crystal, space group, system, functional, WF [eV]
U2Mo3Ge4, P21/c, (100) surface, ML-r2SCAN, 4.03
monoclinic Ga3ZnMg3 (100) surface, C2/m, -, ML-r2SCAN, 3.88